ML estimates for real and hypothetical materials.

crystal & symmetry & functional & mean electron mass [m_e] \\
\hline
Sc$_{2}$BiSbO$_{8}$ & Cmmm & ML-r2SCAN & 0.37 \\